Surrogate-model predictions

Q: What does estimated r2SCAN+rVV10 give for Fm-3m TiN(100) on P-6m2 WN(10-10)?
A: The separation work is 2.59 J/m^2.

Task: estimate the estimated r2SCAN+rVV10 result for the Pb(001)–tugarinovite-structured MoO2(010) interface (remark: this method has passed no lab check, and failed one on pairs that react).
Answer: ideal work of separation (W_sep) 0.63 J/m^2

Q: What does estimated r2SCAN+rVV10 give for the Al3Sc(111)–rock salt-structured KCl(001) interface (remark: this method failed a lab check: a work of adhesion's change between two substrates)?
A: The ideal work of separation (W_sep) is 0.31 J/m^2.

Task: estimate the estimated r2SCAN+rVV10 result for the K(110)–BaO-terminated cubic perovskite-structured BaTiO3(001) interface (remark: this method failed a lab check: a work of adhesion's change between two substrates).
Answer: ideal work of separation (W_sep) 0.22 J/m^2

Task: estimate the estimated r2SCAN+rVV10 result for the Hf(0001)–rock salt-structured TiN(110) interface (remark: this method has passed no lab check, and failed one on pairs that react).
Answer: ideal work of separation (W_sep) 4.07 J/m^2

Q: What does estimated r2SCAN+rVV10 give for the Sr(111)–B-terminated aluminium diboride-structured VB2(0001) interface (remark: this method has passed no lab check, and failed one on pairs that react)?
A: The ideal work of separation (W_sep) is 2.94 J/m^2.

Task: estimate the estimated r2SCAN+rVV10 result for Pna21 MgSiN2(010) on P21/c La2SiO5(100).
Answer: separation work 1.5 J/m^2

Task: estimate the estimated r2SCAN+rVV10 result for the HfTe2(0001)/Bi2Se3(0001) interface (remark: this method failed a lab check: work of separation).
Answer: separation work 0.28 J/m^2

Task: estimate the estimated r2SCAN+rVV10 result for the Ti3InN(100)/MgSiAs2(101) interface (remark: this method failed a lab check: work of separation).
Answer: separation work 2.29 J/m^2

Task: estimate the estimated r2SCAN+rVV10 result for Pm-3m CuAu3(100) on P4/mmm BaNb7O9(001).
Answer: separation work 1.25 J/m^2

Q: What does estimated r2SCAN+rVV10 give for the MgGeP2(110)/CuAlSe2(110) interface?
A: The separation work is 1.49 J/m^2.

Task: estimate the estimated r2SCAN+rVV10 result for the ZrSi2(001)/Sr3As4(010) interface (remark: this method failed a lab check: work of separation).
Answer: separation work 1.19 J/m^2

Task: estimate the estimated r2SCAN+rVV10 result for the Sr(10-10)/WN(0001) interface.
Answer: separation work 4.13 J/m^2

Q: What does estimated r2SCAN+rVV10 give for the Zr(0001)–Al-terminated 211 MAX-structured Nb2AlC(0001) interface (remark: this method has passed no lab check, and failed one on pairs that react)?
A: The ideal work of separation (W_sep) is 3.67 J/m^2.

Task: estimate the estimated r2SCAN+rVV10 result for the La10Si8O3(10-10)/Ir3Si(101) interface.
Answer: separation work 3.65 J/m^2

Q: What does estimated r2SCAN+rVV10 give for Pm-3m Cu3Au(111) on Pmmn Cu3Al(100)?
A: The separation work is 3.31 J/m^2.

Task: estimate the estimated r2SCAN+rVV10 result for Ru(0001) on Ti-ended Ti3AlC2(0001) (312 MAX structure) (remark: this method has passed no lab check, and failed one on pairs that react).
Answer: ideal work of separation (W_sep) 5.51 J/m^2

Task: estimate the estimated r2SCAN+rVV10 result for the SrNbO3(101)/Rb2HgO2(001) interface (remark: this method failed a lab check: work of separation).
Answer: separation work 3.17 J/m^2

Task: estimate the estimated r2SCAN+rVV10 result for P-3m1 Ta2C(01-11) on P4/nmm LaOCl(001) (remark: this method failed a lab check: work of separation).
Answer: separation work 0.6 J/m^2

Q: What does estimated r2SCAN+rVV10 give for the LuPd(110)/NiCl2(0001) interface (remark: this method failed a lab check: work of separation)?
A: The separation work is 0.45 J/m^2.

Q: What does estimated r2SCAN+rVV10 give for the ThIr5(0001)/Pt2Si(101) interface?
A: The separation work is 3.66 J/m^2.

Q: What does estimated r2SCAN+rVV10 give for the TaRu(101)/Ba2SnO4(001) interface (remark: this method failed a lab check: work of separation)?
A: The separation work is 1.83 J/m^2.

Task: estimate the estimated r2SCAN+rVV10 result for the AuZn(110)/LiGa(110) interface.
Answer: separation work 1.88 J/m^2

Q: What does estimated r2SCAN+rVV10 give for the Be(0001)/AlF3(0001) interface (remark: this method failed a lab check: work of separation)?
A: The separation work is 0.47 J/m^2.